At the ML-r2SCAN and r2SCAN+rVV10 level, Sr3As2P (space group No. 189) shows an ε(0) of 11.6.
According to ML-r2SCAN+U and HSE06, Sr2V3S8 (strontium vanadium sulfide) (space group No. 12) has an ε(0) of 23.2.
At the ML-r2SCAN+U, with HSE06's ε∞ level, Ca2BaTiO5 (calcium barium titanium oxide) (space group No. 46) shows an ε(0) of 23.7.
At the ML-r2SCAN level, AuGeP (space group No. 5) shows an ε(0) of 22.8.